Machine-learning estimates, not calculations

Compound; System; Method; Remark; Transition level above valence band (+1/0) [eV]
cubic boron arsenide; complex of Ta replacing B and Li replacing B; ML-HSE06; shallow levels aren't counted; 0.3